Task: estimate the ML-r2SCAN+rVV10 result for a dilute Mo impurity in rhombohedral elemental antimony (No. 166).
Answer: heat of solution from its element 2.26 eV